Surrogate-model predictions

Within ML-estimated HSE06, Ge at a site normally held by Sr and Al on the Ti sublattice on neighbouring sites in tetragonal SrTiO3 (I4/mcm) is found to have a binding energy (Fermi level at mid-gap) of 0.2 eV.

Within ML-predicted HSE06, Se on F moving with a neighbouring V_F in the 0 charge state in CaF2 (fluorite-type) is found to have a migration barrier of 1.89 eV.

A complex of O substituting for Si and Zn substituting for Si in diamond cubic Si (Fd-3m) was studied in surrogate HSE06 (remark: shallow levels aren't counted), where its 0/-1 charge-state transition energy above the VBM equals 1.09 eV.

A Bi_Ge substitution next to a Co_i interstitial in diamond-cubic Ge (Fd-3m) was studied in surrogate HSE06, where its binding energy, neutral complex from neutral partners equals -0.09 eV.

Manganese migration by the interstitial mechanism in Ga2O3 (C2/m) (β-phase, charge +1) was studied in estimated HSE06, where its hopping barrier for long-range diffusion equals 0.31 eV.

Interstitial Co next to interstitial Ga in zinc-blende GaAs was studied in surrogate HSE06 (remark: shallow levels aren't counted), where its transition level above valence band (+4/+2) equals 0 eV.

Within ML-HSE06, the Si_O-Cu_i complex in α-Al2O3 (R-3c) is found to have a pair binding energy at total charge +3 of 0.56 eV.

Within ML-estimated r2SCAN, substitutional H on the Ag sublattice diffusing with a Ag vacancy in Ag (fcc) is found to have a long-range migration barrier of 0.42 eV.